Estimated by a model fitted to DFT

Within ML-DFT (r2SCAN), Ba migration by the interstitial mechanism in BeO (P63mc) (wurtzite, charge +2) is found to have a migration barrier of 1.74 eV. Vacancy-assisted diffusion of substitutional Se on O sites in β-Ga2O3 (doubly positive) was studied in surrogate DFT (r2SCAN), where its migration barrier equals 2.44 eV. Vacancy-assisted diffusion of substitutional Te on Ti sites in N1 Ti1 was studied in ML-predicted DFT (r2SCAN), where its migration barrier equals 4.06 eV. Within ML-DFT (r2SCAN), interstitial Ca diffusion in rhombohedral YOF (doubly positive) is found to have a migration barrier of 1.82 eV. Within ML-predicted DFT (r2SCAN), vacancy-assisted diffusion of substitutional Br on Ta sites in rocksalt TaC is found to have a migration barrier of 4.65 eV. Bi migration by the interstitial mechanism in Al2O3 (R-3c) (corundum, charge +5) was studied in ML-hybrid DFT (HSE06), where its migration barrier equals 4.6 eV. Within ML-DFT (r2SCAN), Zn migration by the vacancy mechanism in ZrO2 (P21/c) (monoclinic, on Zr's site, paired with a vacancy of Zr, charge -6) is found to have a migration barrier of 2.1 eV. Interstitial Cd diffusion in β-Si3N4 (doubly positive) was studied in estimated hybrid DFT (HSE06), where its migration barrier equals 0.06 eV.